Estimates, from a fitted model

For each compound: ML-estimated E_g [eV]; ML-estimated α_L [10⁻⁶/K]; ML-estimated static relative permittivity
Fe(ScSe2)2 (Fd-3m) = 1.3, 9.0, 13.9
Ge0.75Ti0.25O2 = 3.6, 6.6, 25.2
Al0.02Cd0.98Sb0.01Te0.99 = 1.5, 5.3, 10.6
Ge0.95Sn0.05Se2 = 2.3, 10.7, 9.7
AlZn2AgTe4 = 2.0, 8.0, 9.8
Ag0.02Cu2.08Zn1.02Ge0.77Si0.2Se4 = 1.5, 9.6, 11.5
RbIn(IO3)4 = 4.1, 28.2, 10.5
Ba5Al4Te4S7 = 2.9, 13.3, 10.2
strontium thiogallate (SrGa2S4) = 4.0, 12.8, 9.1
Ba2SSe = 3.5, 13.8, 11.2
Al6SbAs5 = 1.8, 4.2, 10.7
InP0.66Sb0.34 = 0.75, 5.0, 14.4
K1.6Cs6.4Ce2I18O53 = 2.7, 27.9, 10.4
Sn0.73SePb0.27 = 0.36, 19.6, 159
GaAs0.9Sb0.1 = 1.1, 6.2, 13.6
LaPb6IO7 = 2.5, 18.4, 23.4
Te0.95S0.05O2 = 3.6, 16.4, 21.6
Bi(InS2)3 = 1.6, 13.9, 34.0
Ba2ScSbS6 = 1.8, 14.0, 25.9
LaCr2Cu2S5 = 1.2, 12.1, 17.4
KCa0.2PrPd0.8O3 (C2/m) = 1.6, 12.7, 13.5
MoSnRh = 0.29, 8.8, 38.5
hexagonal Al0.2Nd0.8N (No. 186) = 1.9, 9.5, 29.3
germanium carbide (GeC) = 2.6, 3.4, 10.1